Estimates, from a fitted model

For each compound: ML-estimated volume per atom V₀ [Å³ per atom]; ML-estimated Young's modulus E [GPa]; ML-estimated highest phonon frequency [wavenumbers]; ML-estimated formation enthalpy [eV per atom]
GeB2O4F2 | 10.7 100 1400 -2.56
Mn2Cu6GeSe8 | 21 61 270 -0.39
Cd2SnSe4 | 28 38 230 -0.57
TaB2H4Cl2 | 14.0 23 2900 -0.53
As2TeIClO8 | 17.0 46 910 -1.11
Ba2CaRuO6 | 14.6 150 760 -2.49
TmP | 22 160 240 -1.74
Ti3As2PtS3O22 | 13.0 100 1200 -1.89
LuGa2Ni2 | 15.7 110 270 -0.59
SmCr2Te | 21 90 240 -0.61
Cu2NiTeO6 | 10.7 150 720 -1.09
K4H5O3F3 | 13.6 31 2700 -1.91
Rh6W6N | 13.9 380 430 -0.21
Rb2Li4Tl2B10O19 | 12.1 58 1500 -2.44
CsNaTeLi6O6 | 12.9 68 750 -1.89
Rb2Sr3As0.6P3.4O14 (P212121) | 15.0 73 1200 -2.86
K2Te5 | 37 23 170 -0.54
CaTe4Pd3S12 | 24 34 410 -0.33
Li2GeMo3S8 | 18.2 80 490 -0.94
EuAs12Os4 | 18.4 180 310 -0.39
K9Ce2Ho3Si8O28 | 15.1 110 1000 -3.18
Na3LuP2O8 | 12.2 100 1100 -2.89
CsLaSnS4 | 30 31 370 -1.51
RbFeP2H3CO10 | 11.8 57 2600 -1.92